NaLi7Ti4F24 in P-1 by ML-hybrid DFT (HSE06) (remark: without LO-TO splitting) → ω_max(Γ) 707 cm-1
cubic Cs2KAlF6 in Fm-3m by ML-DFT (r2SCAN) (remark: without LO-TO splitting) → ω_max(Γ) 582 cm-1
monoclinic Sn5Ir3Pt3 in C2/m by ML-DFT (r2SCAN) (remark: without LO-TO splitting) → ω_max(Γ) 209 cm-1
trigonal BaMn2Zr2O7 in P3m1 by ML-r2SCAN+U (remark: without LO-TO splitting) → ω_max(Γ) 719 cm-1
Mg2ZrTiBr6Cl6 in P-62m by ML-DFT (r2SCAN) (remark: without LO-TO splitting) → ω_max(Γ) 396 cm-1
hexagonal TiMn6Co3Pd2O24 in P6_3/mmc by ML-r2SCAN+U (remark: without LO-TO splitting) → ω_max(Γ) 771 cm-1
La6CoGe2S14 in P3 by ML-r2SCAN+rVV10 (remark: without LO-TO splitting) → ω_max(Γ) 429 cm-1
PrGdF6 in P321 by ML-DFT (r2SCAN) (remark: without LO-TO splitting) → ω_max(Γ) 472 cm-1